Machine-learning estimates, not calculations

cubic TiC(100)/cubic ZnFe2O4(100) interface
functional: surrogate r2SCAN+rVV10
remark: this method failed a lab check: work of separation
interface separation energy: 1.92 J m-2

P63/mmc Co(0001) on I-42d MgGeP2(101)
functional: surrogate r2SCAN+rVV10
remark: this method failed a lab check: work of separation
interface separation energy: 2.27 J m-2

orthorhombic CaAg(001)/rhombohedral RbLaO2(10-14) interface
functional: surrogate r2SCAN+rVV10
remark: this method failed a lab check: work of separation
interface separation energy: 0.66 J m-2

hexagonal CrSb(0001)/tetragonal ZrSiS(001) interface
functional: surrogate r2SCAN+rVV10
interface separation energy: 0.98 J m-2

hexagonal ZnO(10-10)/tetragonal ThSiO4(110) interface
functional: surrogate r2SCAN+rVV10
interface separation energy: 1.18 J m-2

cubic ScNi2(111)/hexagonal Dy(10-11) interface
functional: surrogate r2SCAN+rVV10
interface separation energy: 3.22 J m-2

tetragonal NbTe4(100)/tetragonal Y2Ge2O7(001) interface
functional: surrogate r2SCAN+rVV10
remark: this method failed a lab check: work of separation
interface separation energy: 0.48 J m-2

Pm-3m PrCd(110) on Immm Na2PtO2(011)
functional: surrogate r2SCAN+rVV10
remark: this method failed a lab check: work of separation
interface separation energy: 1.2 J m-2

hexagonal MoC(10-10)/monoclinic Nb2O5(100) interface
functional: surrogate r2SCAN+rVV10
remark: this method failed a lab check: work of separation
interface separation energy: 1.33 J m-2

tetragonal Pt2Si(112)/cubic La(111) interface
functional: surrogate r2SCAN+rVV10
interface separation energy: 3.76 J m-2

HfSiO4(101)/Sr(111) interface
functional: surrogate r2SCAN+rVV10
remark: this method failed a lab check: a work of adhesion's change between two substrates
work of interfacial separation per unit area: 1.41 J m-2

rhombohedral Pd20Te7(01-12)/cubic Rb2Se(110) interface
functional: surrogate r2SCAN+rVV10
remark: this method failed a lab check: work of separation
interface separation energy: 0.93 J m-2

TaN(11-20) (P-62m)/tetragonal MoB(001) interface
functional: surrogate r2SCAN+rVV10
interface separation energy: 2.71 J m-2

Pb(001) on Ta-ended Ta2N(10−11) (ε-Fe2N structure)
functional: surrogate r2SCAN+rVV10
remark: this method has passed no lab check, and failed one on pairs that react
work of interfacial separation per unit area: 2.7 J m-2

cubic AlAs(100)/cubic RbF(100) interface
functional: surrogate r2SCAN+rVV10
interface separation energy: 0.91 J m-2

cubic TmIn3(110)/orthorhombic BaPd(010) interface
functional: surrogate r2SCAN+rVV10
interface separation energy: 1.45 J m-2